Estimates for ideal, clean interfaces

crystal; theory; remark; separation work [J m⁻²]
Pt2Si(100) (I4/mmm) deposited on Cu(100) (Fm-3m); ML-predicted r2SCAN+rVV10; -; 3.1
ScPd3(100) (Pm-3m) deposited on Al5C3N(0001) (P63/mmc); ML-predicted r2SCAN+rVV10; this method failed a lab check: work of separation; 2.19
Mo2GaC(10-10) (P63/mmc) deposited on NaBr(110) (Fm-3m); ML-predicted r2SCAN+rVV10; this method failed a lab check: work of separation; 0.33
P4/mmm TiAl(001) on I41md NbP(103); ML-predicted r2SCAN+rVV10; -; 4.69